Estimated by a model fitted to DFT

SiC (P63mc), vacancy-mediated copper diffusion, 4H, on Si's site, paired with a vacancy of Si, charge +1; estimated r2SCAN; hopping barrier for long-range diffusion 4.17 eV
alpha-quartz SiO2 (P3221), potassium replacing a silicon atom paired with a zirconium atom occupying a silicon site; ML-predicted HSE06; defect-pair binding energy for K_Si(-1) + Zr_Si(0) → K_Si–Zr_Si(-1) 1.14 eV
Al2O3 (R-3c), substitutional S on the O sublattice diffusing with a O vacancy in charge state -2, corundum; surrogate r2SCAN; hopping barrier for long-range diffusion 5.2 eV
HfO2 (Pca21), S on the O site next to a C interstitial; estimated HSE06 (remark: shallow levels aren't counted); charge transition level (0/-2) below the conduction band minimum 2.21 eV
rutile GeO2 (P42/mnm), La at a site normally held by Ge and the Ga-on-Ge substitution on neighbouring sites; ML-HSE06; equilibrium binding energy at the conduction band's bottom -0.38 eV
AlN (P63mc), Be migration by the interstitial mechanism, wurtzite, charge 0; ML-predicted r2SCAN; migration enthalpy 1.42 eV
monoclinic ZrO2, Ti(i) with charge +3; surrogate r2SCAN; migration energy 2.43 eV
wurtzite GaN, Cr_i defect as a nearest neighbour of Cr at an interstitial site; ML-predicted HSE06; defect-pair binding energy for Cr_i(0) + Cr_i(0) → Cr_i–Cr_i(0) 1.35 eV
β-Si3N4, Ta_Si-H_i complex; estimated HSE06; binding energy (Fermi level at the valence band's top) -0.51 eV